| compound | space group | functional | result |
|---|---|---|---|
| cubic TiV<sub>4</sub>Mo | F-43m, cubic | ML-r2SCAN | longitudinal sound speed 5.68 km/s |
| triclinic Na<sub>7</sub>AgIr<sub>4</sub>F<sub>24</sub> | P-1, triclinic | ML-r2SCAN shifted to the HSE06 gap | efficiency of an ideal solar cell 0.5 μm thick by direct absorption 19.0 % |
| triclinic Li<sub>2</sub>RuIrO<sub>6</sub> | P-1, triclinic | ML-r2SCAN | states at Fermi level with spin-orbit coupling 0.293 per eV per atom |
| tetragonal YRhSi | P4/nmm, tetragonal | ML-r2SCAN | interband ε2 (0.75 eV) 32.6 |